1. Ba6CuAg (P-31c, #163): ML-r2SCAN ΔEf -0.04 eV per atom
2. Tl2ZnHfO6 (Ibca): ML-r²SCAN+U estimated band-gap energy 0.88 eV